Surrogate-model predictions for real and hypothetical materials (not calculations).

orthorhombic Ti3W3Si4 (Amm2, #38) by ML-r²SCAN → bulk modulus 216 GPa
bilayer NiS3 by ML-r²SCAN+rVV10 (remark: this method failed a lab check) → reversible work of separation per unit interface area 0.402 J m⁻²